Crystal  Symmetry  Theory  Predicted band gap [eV]
LiCd2GeO3N  Pmn21  ML-HSE  2.2
Y2VPt3Si4  P-4m2  ML-HSE  0.0
CsY2Ag3Te5  Cmcm  ML-PBE0  2.1
Bi2Te2O  R-3m  ML-HSE  0.8
Hf2TiP3SeN8  C2/m  ML-GW (G₀W₀@r2SCAN)  1.4
Ba2CaMg8Be4Se15  C2/c  ML-HSE  3.3
CdCu6O8  P-6m2  ML-HSE  0.0
K2Na2BeP2  R-3m  ML-HSE  1.8
Rb3Cd2F2Cl5  P2_1/c  ML-HSE  4.9
Y2MoP8W  I4mm  ML-HSE  0.0
Al3BiThO4Te  Pm  ML-HSE  0.5
Sr4MgSi2TeO12  Pmm2  ML-HSE  4.5